Properties predicted by machine learning for materials that may not exist (not calculations).

Formula  Symmetry  Functional  Result
PdPt9Ag2  P4/mmm  ML-r2SCAN meta-GGA  estimated electronic band gap Eg with SOC included 0.0 eV
C15H12N4O  P-1  ML-r2SCAN+rVV10  E(VB) − E(VB−1) 0.05 eV
FePb2SbO8  Immm  ML-r2SCAN+U  magnetic moment per atom 0.00 Bohr magnetons per atom
InP3O9 (indium metaphosphate)  C2/c  ML-r2SCAN meta-GGA  incompressibility K 43 GPa
HoRh2P2  P4/nmm  ML-r2SCAN meta-GGA  (ρλ)_max (worst transport axis) 28 ×10⁻¹⁶ Ω m²
Zr2Mn3Cu  P-3m1  ML-r2SCAN meta-GGA  Fermi-level density of states 0.8 per eV per atom
Ba2PtAuIn4  Amm2  ML-r2SCAN meta-GGA  αs (opaque sample) 42 %
RbDyNiWO6  P21  ML-r2SCAN+U shifted to the HSE06 gap  direct absorption edge (α = 10 μm⁻¹) 4.7 eV